Machine-learning estimates.

Formula & Space group & Method & Remark & Result \\
\hline
GeSe monolayer in contact with graphite & - & ML-r2SCAN+rVV10 with HSE06 band edges & this method failed a lab check & electron Schottky barrier 1.4 eV \\
Y2SiO5(10-1) on a CuInSe2(101) substrate & - & ML-r2SCAN+rVV10 with HSE06 band edges & - & band offset VBM(film) − VBM(substrate) -3.1 eV \\
AlGaAs2(110) with a Ti4P3 overlayer & - & ML-r2SCAN with HSE06 band edges & this method failed a lab check & electron Schottky barrier 0.8 eV \\
(110) HfRh2Zn surface & Fm-3m, cubic & ML-r2SCAN & - & electron work function 4.4 eV \\